Machine-learning estimates for possibly hypothetical materials (not simulated directly).

La2YPd4Ge3 [P-4m2] / ML-r²SCAN / negative ratio of transverse to axial strain 0.383
Sr2CaMg3 [P4/mmm] / ML-r²SCAN / negative ratio of transverse to axial strain 0.254
Hf4SnC2Te [P-6m2] / ML-r²SCAN / negative ratio of transverse to axial strain 0.231
InZr4Te8 [R-3m] / ML-r2SCAN+rVV10 / negative ratio of transverse to axial strain 0.193
Ru2In7Si [P-3m1] / ML-r²SCAN / negative ratio of transverse to axial strain 0.339
PrMg2Ga2 [I4/mmm] / ML-r²SCAN / negative ratio of transverse to axial strain 0.196
LaPd2Al4Si [P4/nmm] / ML-r²SCAN / negative ratio of transverse to axial strain 0.290
K5Hf6Ti9Sb25 [P6/mmm] / ML-r2SCAN+rVV10 / negative ratio of transverse to axial strain 0.266
ScTa9Sn2 [P4/mmm] / ML-r²SCAN / negative ratio of transverse to axial strain 0.341
Ba4SrGaP5 [P-6m2] / ML-r²SCAN / negative ratio of transverse to axial strain 0.269
Na6Bi2Te3Se3 [F-43m] / ML-r2SCAN+rVV10 / negative ratio of transverse to axial strain 0.355
C8H2K2O6 [R-3] / ML-r2SCAN+rVV10 / negative ratio of transverse to axial strain 0.324
Ba8PdPt2In [P2/m] / ML-r²SCAN / negative ratio of transverse to axial strain 0.305
Bi2Mo2O5(MoO3)2 [P2_1/c] / ML-r²SCAN / negative ratio of transverse to axial strain 0.268
Sr4Mg3Zn [P4/mmm] / ML-r²SCAN / negative ratio of transverse to axial strain 0.243
C6O3N6 [P2_1] / ML-r²SCAN / negative ratio of transverse to axial strain 0.267
Sc3Ni2RhO6 [C2/m] / ML-r2SCAN+U / negative ratio of transverse to axial strain 0.317
Ni2SnIn [Fm-3m] / ML-r²SCAN / negative ratio of transverse to axial strain 0.376
Ca2MnCuNi3P5 [P-4m2] / ML-r²SCAN / negative ratio of transverse to axial strain 0.282
Lu2Sc2AsP [P6_3] / ML-r²SCAN / negative ratio of transverse to axial strain 0.227
SrAgAl [P-6m2] / ML-r²SCAN / negative ratio of transverse to axial strain 0.317
HfTiAl10Cu4 [P63/m] / ML-r²SCAN / negative ratio of transverse to axial strain 0.262
Y2PtGe3 [P3m1] / ML-r²SCAN / negative ratio of transverse to axial strain 0.309
Hf(BH4)4 [P-43m] / ML-r2SCAN+rVV10 / negative ratio of transverse to axial strain 0.261